Machine-learning estimates, not calculations

At the surrogate r2SCAN+rVV10 level, Hf2Ge(112) on top of ThTe(110) shows a separation work of 2.48 J/m2.